Predictions of a model fitted to DFT for materials that may not exist

Calculations on Mg8Pd2Zr [C2/m] with ML-r²SCAN yield a bare conduction-electron plasma energy Ep of 3.77 eV.
With ML-r²SCAN+rVV10, we obtain for As4 Ge1 Ra2 S14 [I4mm, tetragonal] a F_vib(100 K) of 33.2 meV/atom.
Calculations on the ZnxCd1−xSe (x = 0.1875)/Zn0.1875Cd0.8125Se0.375Te0.625 heterojunction, coherently strained to (001)-oriented InP with ML-HSE06 with spin–orbit coupling yield an estimated energy gap of Zn0.1875Cd0.8125Se0.375Te0.625 of 1.08 eV.
With ML-r²SCAN shifted to the HSE06 gap, we obtain for Tm3Cu3Bi4 [I-43d] a long-wavelength index of refraction of 5.15.